Values estimated by a neural network for known or invented materials:

Formula  Space group  Theory  G [GPa]
trigonal K3V3Te8 (potassium vanadium telluride)  P-3m1  ML-r2SCAN+U  9